compound  method  remark  static relative permittivity
Se0.64S0.25Zn0.11 glass  ML-r2SCAN  a learned potential made the glass  8.2
silicon-carbon-hydrogen glass (68 at.% Si, 25 at.% C and 7 at.% H, 2.221 g/cc)  ML-r2SCAN  a learned potential made the glass  14.9
amorphous B59Si41 oxynitride with 33% N  ML-r2SCAN  a learned potential made the glass  4.34
amorphous W83Si17 oxynitride with 16% N  ML-r2SCAN  a learned potential made the glass  11.5
Te0.41Se0.37Ti0.22 glass  ML-r2SCAN  a learned potential made the glass  25.1
Ti0.55Al0.45O1.78 glass  ML-r2SCAN  a learned potential made the glass  18.7
Si0.57Al0.36La0.07O1.78 glass  ML-r2SCAN  a learned potential made the glass  6.31
Pb0.72Si0.22Hf0.06O1.28 glass  ML-r2SCAN  a learned potential made the glass  17.5
silicon aluminum oxynitride glass (Si0.83Al0.17O1.018N0.598)  ML-r2SCAN  a learned potential made the glass  6.19
amorphous Zn74Al10Si10Ga6 oxide  ML-r2SCAN  a learned potential made the glass  10.8
Zr0.68Al0.26Ge0.06O1.87 glass  ML-r2SCAN  a learned potential made the glass  18.9
silicon phosphorus zirconium oxynitride glass (Si0.84P0.1Zr0.06O0.422N1.085)  ML-r2SCAN  a learned potential made the glass  8.2
amorphous Si51B33Al16 oxynitride with 46% N  ML-r2SCAN  a learned potential made the glass  5.91
Te0.55Ge0.23Si0.22 glass  ML-r2SCAN  a learned potential made the glass  16.8
amorphous Sr47Si38Ta15 oxide  ML-r2SCAN  a learned potential made the glass  10.4
amorphous 50.6ZrO$_{2}$·28.9TiO$_{2}$·13.9Ga$_{2}$O$_{3}$·6.6Al$_{2}$O$_{3}$  ML-r2SCAN  a learned potential made the glass  19.7
amorphous Co69B31 oxynitride with 14% N  ML-r2SCAN  a learned potential made the glass  10.4
amorphous Ga49Ba27As24 oxide  ML-r2SCAN  a learned potential made the glass  10.9
Hf0.82Ta0.1La0.08O2.01 glass  ML-r2SCAN  a learned potential made the glass  19.8
amorphous Al71Ge17Si12 oxide  ML-r2SCAN  a learned potential made the glass  8.1
Sn0.64Ga0.29Pb0.07O1.78 glass  ML-r2SCAN  a learned potential made the glass  14.5
amorphous Si59Al23B18 oxide  ML-r2SCAN  a learned potential made the glass  4.31
Se0.54Ge0.32Al0.14 glass  ML-r2SCAN  a learned potential made the glass  14.2
Ge0.54Se0.32Te0.14 glass  ML-r2SCAN  a learned potential made the glass  24.3
Zn0.77In0.12W0.11O1.28 glass  ML-r2SCAN  a learned potential made the glass  14.9
amorphous Al62Si23Zr15 oxide  ML-r2SCAN  a learned potential made the glass  9.0
Hf0.6Si0.22Sr0.18O1.82 glass  ML-r2SCAN  a learned potential made the glass  13.5
amorphous Al84Li16 oxide  ML-r2SCAN  a learned potential made the glass  8.2
amorphous Sn46Zn33Sb21 oxide  ML-r2SCAN  a learned potential made the glass  14.6
hafnium silicon oxynitride glass (Hf0.54Si0.46O1.607N0.262)  ML-r2SCAN  a learned potential made the glass  11.6
amorphous Ga51Zn39Fe10 oxide  ML-r2SCAN  a learned potential made the glass  12.2
Hf0.63Al0.26W0.11O1.98 glass  ML-r2SCAN  a learned potential made the glass  15.4